Output of a DFT surrogate (not simulated directly).

Co4In6Zn4Ti5Mg24 in P4/mmm by ML-r²SCAN → ħω_p 2.46 eV
La10Ge3Sb3 in P-62m by ML-r²SCAN → ħω_p 1.87 eV
HgTh in P-1 by ML-r²SCAN → ħω_p 3.75 eV
Sn2Ru2La in P21/m by ML-r²SCAN → ħω_p 3.04 eV
InZnTi in P-62m by ML-r²SCAN → ħω_p 1.72 eV
Co3FeY2 in P4332 by ML-r²SCAN → ħω_p 2.88 eV
NiPd3O2 in Ibam by ML-r²SCAN → ħω_p 2.23 eV
SrAuCu in Cm by ML-r²SCAN → ħω_p 4.50 eV
Pd6Ag2CuY3 in P4/mmm by ML-r²SCAN → ħω_p 4.09 eV
Hg8TcAs7P8 in P1 by ML-r²SCAN+rVV10 → ħω_p 1.37 eV
In3MgSr2 in Cm by ML-r²SCAN → ħω_p 3.02 eV
RhAu2Se in P4/mmm by ML-r²SCAN → ħω_p 4.33 eV
Mn2Rh9Pd in P4/mmm by ML-r²SCAN → ħω_p 4.35 eV
Sr2EuFe2Cu4As6 in P-3m1 by ML-r²SCAN → ħω_p 1.97 eV
CoLa in Cmcm by ML-r²SCAN → ħω_p 2.06 eV
Fe2Cu5Pd12Pt6 in Immm by ML-r²SCAN → ħω_p 4.13 eV
TiSc2N3 in C2/m by ML-r²SCAN → ħω_p 4.88 eV
Bi3ZnTi6 in P63/mmc by ML-r²SCAN → ħω_p 1.81 eV
PdTi2S4 in C2/m by ML-r²SCAN → ħω_p 1.96 eV
Ir6C2S2Ga in P-43m by ML-r²SCAN → ħω_p 3.54 eV
W4NiReCu3 in Cmcm by ML-r²SCAN → ħω_p 3.70 eV
Sb2Po3 in R-3m by ML-r²SCAN → ħω_p 3.59 eV
RhAg2Y4Se4 in R-3m by ML-r²SCAN → ħω_p 2.50 eV
Ni9Ga12Ba5F7 in P-6 by ML-r²SCAN → ħω_p 2.42 eV
alpha-Mn-type Re24Ti5 by ML-r²SCAN → ħω_p 1.82 eV
NiHf2Ba6 in Fm-3m by ML-r²SCAN → ħω_p 1.89 eV
RhIrCo3Fe8Al3 in P4/mmm by ML-r²SCAN → ħω_p 4.51 eV
GaLaTe in P4/nmm by ML-r²SCAN+rVV10 → ħω_p 3.80 eV
AuPd2Al3Y6 in Cmcm by ML-r²SCAN → ħω_p 2.55 eV
Gd2Ti2Ge2Rh in I4/mmm by ML-r²SCAN → ħω_p 2.35 eV
InZnCuPd in F-43m by ML-r²SCAN → ħω_p 8.60 eV
Cu2Sr3As4 in C2/m by ML-r²SCAN → ħω_p 1.68 eV